ML estimates for possibly hypothetical materials (not calculations):

ML-r²SCAN gives a (110) slab of Mn-Fe-Mo-W compound Mn6Fe4Mo5W5 (space group No. 225) an Ead of S using r²SCAN of -3.19 eV.
ML-r²SCAN predicts that the Zr-Sn compound Zr2Sn (space group No. 189) has an enthalpy of formation of -0.54 eV/atom.
ML-r²SCAN gives MgSi7C7 (space group No. 156) a static k value of 10.9.
ML-r²SCAN predicts that the Sc-Ga-Al compound Sc3GaAl2 (space group No. 123) has an estimated Eg of 0.00 eV.
ML-r²SCAN predicts that La6Ni4Ag (space group Cmm2) has a room-temperature resistivity of 143 micro-ohm cm.
ML-r²SCAN gives a (01-12) slab of NASICON-type silver zirconium phosphate (from the bulk band edges) an ionisation energy of 7.73 eV.
ML-HSE06 predicts that a (010) slab of Y4N2Te2Se (space group No. 12) (from the bulk band edges) has an ionisation energy of 4.06 eV.
ML-r2SCAN+rVV10 with HSE06 band edges gives monoclinic NdSe2(10-2) on top of antifluorite Mg2Si(111) (remark: 4f levels left out) an Ev(NdSe2) - Ev(Mg2Si) of -0.38 eV.
ML-r2SCAN+rVV10 gives Ti4Tl2Sn2S6O31 (space group P21/c) a shear modulus of 29.0 GPa.
ML-r²SCAN gives Nd3Os in contact with a-Al2O3 (remark: a learned potential made the glass; this method failed a lab check) an effective workfunction Φ_eff of 3.37 eV.
ML-r2SCAN+rVV10 predicts that the interface between La(111) and S-ended Ti2SC(0001) (remark: this method failed a lab check) has an ideal work of separation (W_sep) of 2.95 J/m2.
ML-r²SCAN predicts that magnesium boride (Mg7B) (space group No. 166) has an estimated Eg of 0.00 eV.
ML-r2SCAN+rVV10 predicts that vanadium selenide (VSe3) (space group No. 62) (remark: without LO-TO splitting) has a highest phonon wavenumber at q = 0 (without LO–TO splitting) of 343 cm⁻¹.
ML-HSE06 gives HfSn3Te2S6 (space group No. 2) an estimated Eg of 0.70 eV.
ML-r2SCAN+rVV10 gives Ra2ZnSbN (space group No. 11) (calculated at 300 K) an isotopically pure lattice thermal conductivity of 2.02 W/(m K).
ML-HSE06 predicts that IrGeRuO6 (space group No. 102) has an estimated Eg of 1.37 eV.
ML-DD-RSH-CAM predicts that a fluorine vacancy in potassium scandium fluoride (KSc3F10) (space group No. 225) (remark: further charges may be stable) has a charge-state transition level (+/0) referenced to the VBM of 8.85 eV.
ML-r²SCAN gives strontium calcium iron nitride (SrCaFeN2) (space group No. 12) a hole effective mass of 3.9 m₀.
ML-PBEsol+U gives Zn4Fe2O7 (space group P2/m) a static k value of 13.8.
ML-r2SCAN+rVV10 predicts that a (22-1) slab of C2H7NS (space group No. 9) has an ionisation energy of 4.99 eV.
ML-r²SCAN predicts that AuZn in contact with a-HfO2 (remark: a learned potential made the glass; this method failed a lab check) has an effective workfunction Φ_eff of 4.03 eV.
ML-r²SCAN gives CaPbCdO2F2 (space group Cm) a hole effective mass of 2.06 m₀.
ML-r2SCAN+rVV10 predicts that Ca2SnGeO6 (space group No. 123) has a bulk modulus of 185 GPa.
ML-r²SCAN predicts that the Hf-Co-In compound Hf2Co2In (space group No. 71) has an enthalpy of formation of -0.22 eV/atom.
ML-HSE06 predicts that copper iron oxide (Cu8Fe2O7) (space group No. 5) has an ε_inf of 5.75.
ML-r2SCAN+rVV10 predicts that a (12-32) slab of platinum telluride (Pt3Te8) (space group No. 148) has a work function Φ of 4.77 eV.
ML-r2SCANh gives CsTlMgSnO4 (space group No. 161) an ε_inf of 3.46.
ML-r2SCAN with HSE06 band edges predicts that a silicon-on-germanium antisite in CaGeSiO5 (space group No. 15) (remark: further charges may be stable) has a charge-state transition level (+/0) referenced to the VBM of 1.14 eV.
ML-RPBE predicts that a (010) slab of barium platinum hydride (Ba2Pt10H) (space group No. 35) has a ΔE_H (RPBE) of -0.75 eV.
ML-r2SCAN+rVV10 predicts that amorphous Ti49Nb49W2 oxide (remark: a learned potential made the glass) has a formation energy per atom of -3.04 eV/atom.
ML-r²SCAN gives a dilute Ag solute in Ru (space group P63/mmc) a solution energy relative to the elemental solute of 2.03 eV.
ML-HSE06 predicts that 63TiO2–24.7Y2O3–12.3Ga2O3 glass (mol%) (remark: a learned potential made the glass) has an estimated gap with tail states of 4.37 eV.